Machine-learning estimates, not calculations

Task: estimate the surrogate r²SCAN+rVV10 result for Sr (001) on top of ZrO2-terminated BaZrO₃ (001) (cubic perovskite structure) (remark: this method failed a lab check: a work of adhesion's change between two substrates).
Answer: reversible work per unit area to separate the interface into two free surfaces 1.35 J/m²

Q: What does surrogate r²SCAN+rVV10 give for an YbIn (110)/Nb₃Te (110) stack?
A: The work per unit area to separate the interface into two free surfaces is 3.03 J/m².

Q: What does surrogate r²SCAN+rVV10 give for an YGe₃ (021)/TlBr (110) stack (remark: this method failed a lab check: work of separation)?
A: The work per unit area to separate the interface into two free surfaces is 0.6 J/m².

Q: What does surrogate r²SCAN+rVV10 give for I41/amd Sn(100) on P63/mmc Ti2GaN(10-10)?
A: The work per unit area to separate the interface into two free surfaces is 1.51 J/m².

Q: What does surrogate r²SCAN+rVV10 give for a Cr (111)/AlAs (111)A stack (remark: this method failed a lab check: work of separation)?
A: The work per unit area to separate the interface into two free surfaces is 2.96 J/m².

Q: What does surrogate r²SCAN+rVV10 give for Im-3m W(100) on I-4 ZnIn2Se4(100) (remark: this method failed a lab check: work of separation)?
A: The work per unit area to separate the interface into two free surfaces is 2.19 J/m².

Q: What does surrogate r²SCAN+rVV10 give for a Ba₃SnO (100)/HfRu (110) stack?
A: The work per unit area to separate the interface into two free surfaces is 1.94 J/m².

Q: What does surrogate r²SCAN+rVV10 give for a Rh (110)/NiSb (10-11) stack?
A: The work per unit area to separate the interface into two free surfaces is 3.78 J/m².

Task: estimate the surrogate r²SCAN+rVV10 result for Fddd TiSi2(001) on P63/mmc AlTi4N3(0001).
Answer: work per unit area to separate the interface into two free surfaces 4.5 J/m²

Q: What does surrogate r²SCAN+rVV10 give for R-3m TlBiS2(10-14) on Pm-3m Mg3NF3(100)?
A: The work per unit area to separate the interface into two free surfaces is 0.91 J/m².

Q: What does surrogate r²SCAN+rVV10 give for an Ac (110)/TiAl (110) stack?
A: The work per unit area to separate the interface into two free surfaces is 1.74 J/m².

Q: What does surrogate r²SCAN+rVV10 give for a BaO (100)/AgLaOS (001) stack?
A: The work per unit area to separate the interface into two free surfaces is 1.47 J/m².

Q: What does surrogate r²SCAN+rVV10 give for Ir (001) on top of MgAl₂O₄ (001) (spinel structure) (remark: this method failed a lab check: a work of adhesion's change between two substrates)?
A: The reversible work per unit area to separate the interface into two free surfaces is 1.07 J/m².

Q: What does surrogate r²SCAN+rVV10 give for Mg (0001) on top of Li₂O (110) (antifluorite structure) (remark: this method failed a lab check: a work of adhesion's change between two substrates)?
A: The reversible work per unit area to separate the interface into two free surfaces is 0.77 J/m².

Task: estimate the surrogate r²SCAN+rVV10 result for Ag (001) on top of BeO (10−10) (wurtzite structure) (remark: this method failed a lab check: a work of adhesion's change between two substrates).
Answer: reversible work per unit area to separate the interface into two free surfaces 0.58 J/m²

Task: estimate the surrogate r²SCAN+rVV10 result for P63/mcm Sc5Si3(10-10) on R-3 CaSnF6(01-12) (remark: this method failed a lab check: work of separation).
Answer: work per unit area to separate the interface into two free surfaces 4.18 J/m²

Task: estimate the surrogate r²SCAN+rVV10 result for a RbLaO₂ (0001)/Na₂Se (110) stack.
Answer: work per unit area to separate the interface into two free surfaces 0.2 J/m²

Q: What does surrogate r²SCAN+rVV10 give for a Mo₂C (111)/TaO₂ (110) stack?
A: The work per unit area to separate the interface into two free surfaces is 2.38 J/m².

Task: estimate the surrogate r²SCAN+rVV10 result for a Sb (0001)/Li₂CeP₂ (0001) stack (remark: this method failed a lab check: work of separation).
Answer: work per unit area to separate the interface into two free surfaces 0.4 J/m²

Task: estimate the surrogate r²SCAN+rVV10 result for a Dy (0001)/Sb (01-15) stack.
Answer: work per unit area to separate the interface into two free surfaces 1.95 J/m²

Q: What does surrogate r²SCAN+rVV10 give for Ir(111) on NaCl(001) (rock salt structure) (remark: this method failed a lab check: a work of adhesion's change between two substrates)?
A: The reversible work per unit area to separate the interface into two free surfaces is 0.49 J/m².

Task: estimate the surrogate r²SCAN+rVV10 result for a Cu₂GeTe₃ (101)/Tc (0001) stack.
Answer: work per unit area to separate the interface into two free surfaces 2.42 J/m²

Q: What does surrogate r²SCAN+rVV10 give for a LaH₂ (111)/Ti₆O (10-10) stack?
A: The work per unit area to separate the interface into two free surfaces is 2.2 J/m².

Task: estimate the surrogate r²SCAN+rVV10 result for I222 Ag2BaSnSe4(001) on R-3m KPrO2(10-14).
Answer: work per unit area to separate the interface into two free surfaces 0.67 J/m²